Estimates, from a fitted model

For each compound: ML-estimated mean atomic volume [Å³ per atom]; ML-estimated melting point [K]; ML-estimated Debye temperature [K]; ML-estimated bulk modulus [GPa]
C4Cl4GdH8Pb: 15.02 560 201 16.7
B4H20Li2MgN4: 8.43 540 432 18.0
CoY3N: 20.5 1500 325 92
H9N9PSYb6Zn2: 11.47 1300 372 81
TiCe3Bi5: 28.7 1400 164 61
Zr9O17: 11.49 2900 592 175
Cu2B5H4SBrN: 12.51 730 299 27.6
KSi3: 24.0 1000 384 37.9
Hg3SeClO4: 17.08 820 158 55
FeLiH2As2O8 [#9]: 10.84 890 432 64
Tm6RuBi2 [P-62m]: 26.4 1700 185 67
NaNdGe0.9Sn0.1O4: 13.92 1700 408 94
Nd3AgN0.704C0.176 [#221]: 24.8 1300 217 66
FeInBO6: 12.74 990 373 58
Cs4CaNi3F12 [R-3m]: 16.91 1200 285 41.3
CrInS2O [#62]: 16.56 1400 324 88